monoclinic BiMoNi2 (P21/m)
functional: ML-r2SCAN+rVV10
width of the energy range where the principal components of Re ε differ in sign: 0.000 eV